Properties predicted by machine learning for materials that may not exist (not simulated directly):

crystal  space group  functional  linear absorption coefficient (direct transitions, 589 nm) [per μm]
ZnSnCdSe4  I-4  ML-r2SCAN+rVV10 shifted to the HSE06 gap  3.6
Na10SbPS8Br2F2  Pc  ML-r2SCAN+rVV10 shifted to the HSE06 gap  0.0
Cu4Ti3S14  C2/c  ML-r2SCAN shifted to the HSE06 gap  19.1
CdNi7S8O32  P21/c  ML-r2SCAN+rVV10 shifted to the HSE06 gap  0.0
Ba2BeSi6O12N2  P-3  ML-r2SCAN shifted to the HSE06 gap  0.0
RbCu2CdCl8  P-1  ML-r2SCAN+U+rVV10 shifted to the HSE06 gap  8.3
RbLiCF6  P312  ML-r2SCAN shifted to the HSE06 gap+SOC  0.0
Cu2MoO3(SeO3)  P-1  ML-r2SCAN shifted to the HSE06 gap  3.1
Cs2LiTiCl6  Immm  ML-r2SCAN+U+rVV10 shifted to the HSE06 gap  0.0
Na6MoN4  P6_3mc  ML-r2SCAN shifted to the HSE06 gap  0.0
C21H44TaN3Si2  P1  ML-r2SCAN+rVV10 shifted to the HSE06 gap  0.0
Zn2Ge2As3P  C2  ML-r2SCAN shifted to the HSE06 gap  6.6
Y2SiBi2Te9  Cc  ML-r2SCAN+rVV10 shifted to the HSE06 gap  30.5
Dy4Lu2C3O15  P2_1/c  ML-r2SCAN shifted to the HSE06 gap  0.0
NaS2  C2/m  ML-r2SCAN+rVV10 shifted to the HSE06 gap  0.0
KGa5Se8  P-42m  ML-r2SCAN+rVV10 shifted to the HSE06 gap  0.1
CaB2O4  Pna2_1  ML-r2SCAN shifted to the HSE06 gap  0.0
Fe2Te2HBr  Cm  ML-r2SCAN shifted to the HSE06 gap+SOC  22.8
Sb3S2F5  Pnma  ML-r2SCAN shifted to the HSE06 gap+SOC  0.0
Tl20H31N8O11V3Ba2  P1  ML-r2SCAN+rVV10 shifted to the HSE06 gap  0.7
MnNbTeO6  P-1  ML-r2SCAN+U shifted to the HSE06 gap  0.0
Sr2OBr2  Ibam  ML-r2SCAN+rVV10 shifted to the HSE06 gap  0.0
Li3YP2  P-3m1  ML-r2SCAN shifted to the HSE06 gap  11.0
Ba3Ca3V4InF21  F-43m  ML-r2SCAN+U shifted to the HSE06 gap  0.0